{"formula": "ZnWO3F2", "sg": "Cmcm", "case": "N on O's site", "xc": "ML-r2SCAN with HSE06 band edges", "remark": "further charges may be stable", "(0/-) defect level above the top of the valence band [eV]": 2.1}
{"formula": "SrGe2P2", "sg": "P42mc, #105", "case": "O_P defect", "xc": "ML-HSE06 hybrid DFT", "remark": "further charges may be stable", "(0/-) defect level above the top of the valence band [eV]": 0.7}
{"formula": "Ag2SnTeS2", "sg": "Imm2, #44", "case": "Ni_Sn defect", "xc": "ML-HSE06 hybrid DFT", "remark": "further charges may be stable", "(0/-) defect level above the top of the valence band [eV]": 0.2}
{"formula": "Y8Be7ZnAs8O8", "sg": "R-3m, #166", "case": "Vac_Be defect", "xc": "ML-HSE06 hybrid DFT", "remark": "further charges may be stable", "(0/-) defect level above the top of the valence band [eV]": 0.0}